Machine-learning estimates, not calculations

Calculations on SrSi$_6$N$_8$ (010)/Sr$_2$Si (010) with ML-predicted r²SCAN+rVV10 yield an interface separation energy of 1.71 J m-2. With ML-predicted r²SCAN+rVV10, we obtain for Ti$_4$O$_5$ (100)/WB$_2$ (0001) an interface separation energy of 3.7 J m-2. Calculations on P-3m1 HfTe2(0001) on R3m InSe(0001) with ML-predicted r²SCAN+rVV10 (remark: this method failed a lab check: work of separation) yield an interface separation energy of 0.27 J m-2. Calculations on CoGe$_2$ (201)/FePt (001) with ML-predicted r²SCAN+rVV10 yield an interface separation energy of 3.82 J m-2. With ML-predicted r²SCAN+rVV10, we obtain for Ba(110) on Li3PO4(010) (lithiophosphate structure) (remark: this method failed a lab check: a work of adhesion's change between two substrates) a work of interfacial separation per unit area of 0.48 J m-2. Calculations on PdAs$_2$ (100)/PrMg (100) with ML-predicted r²SCAN+rVV10 yield an interface separation energy of 2.84 J m-2. With ML-predicted r²SCAN+rVV10, we obtain for PrMg (110)/MoSi$_2$ (001) an interface separation energy of 3.07 J m-2. Calculations on the Li (110)/K-ended KMgF$_3$ (001) interface with ML-predicted r²SCAN+rVV10 (remark: this method failed a lab check: a work of adhesion's change between two substrates) yield a work of interfacial separation per unit area of 0.48 J m-2. With ML-predicted r²SCAN+rVV10, we obtain for Cu (100)/DyCl$_3$ (021) (remark: this method failed a lab check: work of separation) an interface separation energy of 0.62 J m-2. Calculations on the Cu (111)/SrSnO$_3$ (001) interface with ML-predicted r²SCAN+rVV10 (remark: this method failed a lab check: a work of adhesion's change between two substrates) yield a work of interfacial separation per unit area of 1.59 J m-2. Calculations on PtSi (011)/HoTl (110) with ML-predicted r²SCAN+rVV10 yield an interface separation energy of 2.48 J m-2. Calculations on SrBiO$_3$ (010)/CdSnAs$_2$ (110) with ML-predicted r²SCAN+rVV10 yield an interface separation energy of 1.54 J m-2. With ML-predicted r²SCAN+rVV10, we obtain for Pb (100)/MgTe$_2$ (100) (remark: this method failed a lab check: work of separation) an interface separation energy of 0.44 J m-2. With ML-predicted r²SCAN+rVV10, we obtain for CuAl (001)/FeAl$_3$Si$_2$ (001) an interface separation energy of 3.04 J m-2. With ML-predicted r²SCAN+rVV10, we obtain for I4/mmm NbPd3(001) on Fd-3m LuIr2(100) an interface separation energy of 5.14 J m-2. Calculations on AgScSe$_2$ (10$\bar{1}$2)/MgSe (100) with ML-predicted r²SCAN+rVV10 yield an interface separation energy of 0.73 J m-2.